Estimates, from a fitted model

# ML-estimated thermal conductivity [W/(cm K)]; ML-estimated bulk modulus B [GPa]
Br2 O3 | 0.0210 16.6
Cu1 Ge1 Te2 | 0.0381 47.6
Cu1 O1 Sr1 Te1 | 0.122 54
SbSe | 0.0103 39.8
Ag2 C3 F3 O6 Sn2 | 0.0123 23.1
Pr5Ge3N9 | 0.0315 129
HoAlS3 | 0.0147 72
CsLi2I3 | 0.0058 14.3
Nd7O12 | 0.0341 146
K<sub>0.97</sub>H<sub>0.03</sub>BiW<sub>2</sub>O<sub>8</sub> (space group C2/c) | 0.0150 80
RbAg5Te3 | 0.00193 34.6
K1 Ru1 Sb1 | 0.0470 29.9
Al1 Ge3 Na1 O8 | 0.0273 78
Mn2Fe3Ni2F21 | 0.0256 29.6
SrMg(CO3)2 | 0.0314 83
Na3SnBi3Se7 | 0.00469 33.2
Rb2RuCl6 | 0.0082 14.6
I2 Mn2 O9 Te4 | 0.0153 37.6
Dy2 O6 Si2 Te1 | 0.0298 98
Au1 I3 | 0.0071 13.0
Ge1 O5 Tl2 | 0.0305 98
CuCo<sub>0.78</sub>Sn<sub>1.22</sub>S<sub>4</sub> | 0.0153 76
K5 Na1 Ni1 O8 Si2 (space group C2/c) | 0.0114 52
Al2 Ca1 S6 Si1 | 0.0150 44.7